Surrogate-model predictions

Calculations on substitutional F on the O sublattice next to Ge at a Hf site in HfZrO4 (space group Pc) (an ordered alloy) with surrogate HSE06 (remark: shallow levels aren't counted) yield a transition level above valence band (+1/-1) of 4.01 eV.
With ML-HSE06, we obtain for C at a B site next to substitutional P on the B sublattice in bulk hexagonal BN (remark: shallow levels aren't counted) a +3/+2 level, VBM-referenced of 1.36 eV.
Calculations on a single Mn atom replacing Si and a single Li atom replacing Si on neighbouring sites in sinoite (Si2N2O) with surrogate HSE06 (remark: shallow levels aren't counted) yield a -3/-4 level relative to the VBM of 4.75 eV.
Calculations on a complex of gallium substituting for titanium and indium replacing a titanium atom in anatase TiO2 (space group I41/amd) with estimated HSE06 (remark: shallow levels aren't counted) yield a transition level above valence band (0/-2) of 1.07 eV.
Calculations on the Cl_O-Cr_i pair in hexagonal La2O3 with ML-estimated HSE06 (remark: shallow levels aren't counted) yield a position of the 0/-1 level above the VBM of 4.83 eV.
With ML-predicted HSE06, we obtain for a nearest-neighbor pair of O substituting for N and Mo at an Al site in wurtzite AlN (space group P63mc) (remark: shallow levels aren't counted) a +2/+1 level relative to the VBM of 2.42 eV.
With ML-estimated HSE06, we obtain for a Te atom occupying an O site next to an extra, interstitial O atom in low quartz (SiO2) (remark: shallow levels aren't counted) a ε(+1/0) above the valence band maximum of 2.45 eV.
Calculations on a complex of substitutional F on the O sublattice and Se in place of one O atom in corundum (Al2O3) with ML-HSE06 (remark: shallow levels aren't counted) yield a transition level for +3/+2 relative to the VBM of 1 eV.
Calculations on Ti on the C sublattice as a nearest neighbour of C at a site normally held by Si in 4H-SiC with surrogate HSE06 (remark: shallow levels aren't counted) yield a 0/-1 level, VBM-referenced of 2.78 eV.
With ML-estimated HSE06, we obtain for substitutional Ba on the Zr sublattice paired with a H interstitial in m-ZrO2 (remark: shallow levels aren't counted) a position of the +1/-1 level above the VBM of 1.44 eV.
With surrogate HSE06, we obtain for Br replacing O complexed with interstitial vanadium in wurtzite zinc(II) oxide (remark: shallow levels aren't counted) a transition level above valence band (+3/+2) of 1.44 eV.
Calculations on Te on F's site next to Y on Ca's site in CaF2 (space group Fm-3m) with surrogate HSE06 (remark: shallow levels aren't counted) yield a location of ε(+6/+4) above the valence band edge of 0.69 eV.
With ML-predicted HSE06, we obtain for a nearest-neighbor pair of a F atom at an interstitial site and a Na_In substitution in crystalline InGaZnO4, with Ga and Zn ordered in rows (remark: shallow levels aren't counted) a thermodynamic +1/0 level above the valence band of 0.46 eV.
Calculations on C on the Ga sublattice next to Si at a site normally held by N in wurtzite GaN (space group P63mc) with surrogate HSE06 (remark: shallow levels aren't counted) yield a +1/0 ionization level above the VBM of 1.17 eV.
With ML-predicted HSE06, we obtain for a single Nb atom replacing Hf and substitutional Ta on the Hf site on neighbouring sites in monoclinic HfO2 (space group P21/c) (remark: shallow levels aren't counted) a transition level above valence band (0/-1) of 4.75 eV.
Calculations on Y on the In sublattice and Be at an interstitial site on neighbouring sites in zinc-blende InP (space group F-43m) with ML-HSE06 (remark: shallow levels aren't counted) yield a +2/0 charge-state transition energy above the VBM of 1.34 eV.